Estimated by a model fitted to DFT

## wurtzite GaN [P63mc], nearest-neighbour configuration of the Ga-on-N substitution and the Mn-on-Ga substitution
surrogate HSE06 results
remark: shallow levels aren't counted
transition level above valence band (+1/0): 1.69 eV

## monoclinic HfO2, nearest-neighbor pair of a K interstitial and a Sn atom occupying a Hf site
ML-predicted HSE06 results
remark: shallow levels aren't counted
transition level below conduction band (+1/-1): 1.44 eV

## 4H-SiC [P63mc], first-neighbour pair formed by the B_Si substitutional defect and substitutional Sb on the C site
ML-estimated HSE06 results
remark: shallow levels aren't counted
transition level below conduction band (+1/0): 2.47 eV

## alpha-Al2O3 [R-3c], nearest-neighbour configuration of one Cl atom in an interstitial position and C substituting for Al
surrogate HSE06 results
association energy for C_Al(-3) + Cl_i(-1) → C_Al–Cl_i(-4): 1.32 eV

## HfZrO4 [Pc], scandium in place of one hafnium atom beside substitutional potassium on the zirconium sublattice, an ordered alloy
estimated HSE06 results
remark: shallow levels aren't counted
transition level above valence band (-2/-4): 2.04 eV